Values estimated by a neural network for real and hypothetical materials:

[ML-r2SCAN with HSE06's shift] amorphous Ti56Ta22Fe22 oxide (remark: a learned potential made the glass; this method failed a lab check): estimated Tauc gap energy E_T = 4.04 eV
[ML-r2SCAN with HSE06's shift] amorphous (Ti0.49Si0.39Hf0.12)O2 (remark: a learned potential made the glass; this method failed a lab check): estimated Tauc gap energy E_T = 4.38 eV
[ML-r2SCAN with HSE06's shift] amorphous Si46Co30Mg24 oxide (remark: a learned potential made the glass; this method failed a lab check): estimated Tauc gap energy E_T = 4.38 eV
[ML-r2SCAN with HSE06's shift] amorphous Sb30Ge13Te57 (remark: a learned potential made the glass; this method failed a lab check): estimated Tauc gap energy E_T = 0.60 eV